Estimates, from a fitted model

# ML-estimated band gap energy [eV]; ML-estimated heat conductivity [W/(cm K)]
Hg$_{7.5}$As$_{3.84}$P$_{0.16}$Cl$_{6}$ = 1.82 0.0053
tetragonal CaGa$_{2}$SeS$_{3}$ (I$\bar{4}$2d, No. 122) = 3.49 0.0160
Ba1.5Ca0.5MnAg1.86Se2O2 = 1.30 0.0108
K$_{1.8}$Na$_{0.2}$SrTa$_{2}$O$_{7}$ = 3.83 0.0194
hexagonal LiBr$_{0.15}$I$_{0.85}$ (P6$_{3}$mc, No. 186) = 5.67 0.0088
Hf$_{2}$SeN$_{2}$ = 2.67 0.090
AgNiRb$_{2}$S$_{4}$ = 1.20 0.0082
Bi$_{1.8}$Sb$_{0.2}$YO$_{4}$Cl = 2.36 0.0161